Surrogate-model predictions for real and hypothetical materials

C16H12In3Ta2O16 [P-1] | ML-r²SCAN+rVV10 | single-crystal elastic constant C33: 51 GPa
VHf5Ga6 [C2/m] | ML-r²SCAN | single-crystal elastic constant C33: 200 GPa